# Approximate values from a learned model for real and hypothetical materials (not simulated directly)

We ran ML-HSE06 hybrid DFT on SnCuCaLiS4 (I-4) and found that its estimated E_gap is 2.58 eV.
We ran ML-GW (G₀W₀@r2SCAN) on VSe5 (P-1) and found that its estimated E_gap is 1.20 eV.
When Mg6La5Ca (Cmmm) is calculated with ML-HSE06 hybrid DFT, the estimated E_gap is 0.00 eV.
We ran ML-GW (G₀W₀@r2SCAN) on Cr3V5Ge3O23 (Cmce) and found that its estimated E_gap is 2.64 eV.
When RbCs2AsSe3 (C2/m) is calculated with ML-HSE06 hybrid DFT, the estimated E_gap is 2.61 eV.
We ran ML-HSE06 hybrid DFT on CaBa2H2O2 (I4/mmm) and found that its estimated E_gap is 3.89 eV.
We ran ML-HSE06 hybrid DFT on NbAc3O6Cl3 (P2_1/m) and found that its estimated E_gap is 1.67 eV.
When Cu3GaTe4 (P-43m) is calculated with ML-HSE06 hybrid DFT, the estimated E_gap is 0.00 eV.
We ran ML-HSE06 hybrid DFT on Zr3NbV2(PO4)6 (R3) and found that its estimated E_gap is 1.69 eV.
When Cs4RhO5 (I4) is calculated with ML-HSE06 hybrid DFT, the estimated E_gap is 2.09 eV.
We ran ML-HSE06 hybrid DFT on NiSnGe (F-43m) and found that its estimated E_gap is 0.00 eV.
We ran ML-HSE06 hybrid DFT on LiK2BS3 (C2) and found that its estimated E_gap is 3.87 eV.
We ran ML-HSE06 hybrid DFT on MnO(PO4) (C2/c) and found that its estimated E_gap is 1.83 eV.
We ran ML-DD-RSH-CAM with spin-orbit coupling on NH4CaCl3 (Pm) and found that its estimated E_gap is 8.82 eV.
When TiHf5C6 (P4/mmm) is calculated with ML-HSE06 hybrid DFT, the estimated E_gap is 0.00 eV.
When HfSrSe3 (P-1) is calculated with ML-HSE06 hybrid DFT, the estimated E_gap is 1.29 eV.
We ran ML-HSE06 hybrid DFT on CsNaSi6As6 (P21/m) and found that its estimated E_gap is 1.72 eV.
We ran ML-HSE06 hybrid DFT on SrLa5Al14Zn2Ni10 (R-3m) and found that its estimated E_gap is 0.00 eV.
When Sr2Nd2O5 (R-3m) is calculated with ML-HSE06 hybrid DFT (remark: 4f levels left out), the estimated E_gap is 4.96 eV.
We ran ML-HSE06 hybrid DFT on YAu2Bi3 (C2/m) and found that its estimated E_gap is 0.00 eV.
When UPbBa2O6 (Fm-3m) is calculated with ML-HSE06 hybrid DFT, the estimated E_gap is 2.86 eV.
We ran ML-HSE06 hybrid DFT on CuLuBaS3 (R-3) and found that its estimated E_gap is 2.11 eV.
When LaNdTa3IrO12 (Pmn21) is calculated with an ML model of an optimally tuned hybrid with spin-orbit coupling (remark: 4f levels left out), the estimated E_gap is 3.05 eV.
We ran ML-HSE06 hybrid DFT on EuPt2Bi2 (P4/nmm) and found that its estimated E_gap is 0.00 eV.
We ran ML-HSE06 hybrid DFT on CdBi6Te10 (R-3m) and found that its estimated E_gap is 0.78 eV.
When VCr3Mg2Te8 (R-3m) is calculated with ML-HSE06 hybrid DFT, the estimated E_gap is 0.09 eV.
When TiAg2BaS4 (I222) is calculated with ML-DD-r2SCANH with spin-orbit coupling, the estimated E_gap is 1.36 eV.
We ran ML-G0W0 with spin-orbit coupling on PdHfPb2O6 (R3) and found that its estimated E_gap is 2.08 eV.
We ran ML-HSE06 hybrid DFT on Tl3Bi2SbSe6 (C2/m) and found that its estimated E_gap is 0.48 eV.
When Ca2H2O (P-3m1) is calculated with ML-G0W0 with spin-orbit coupling, the estimated E_gap is 4.69 eV.
We ran ML-HSE06 hybrid DFT on IrLuO4 (Cmc2_1) and found that its estimated E_gap is 1.14 eV.
When AgMg4KTeAs2O13 (C2/c) is calculated with ML-HSE06 hybrid DFT, the estimated E_gap is 3.62 eV.